A Mg atom occupying an Al lattice site (MgAl) in cubic ordered In₀.₂₅Al₀.₇₅P [P4̄3m, No. 215] was studied in ML-DFT-HSE06 (remark: further charges may be stable), where its transition level above valence band (0/-1) equals 0.1 eV.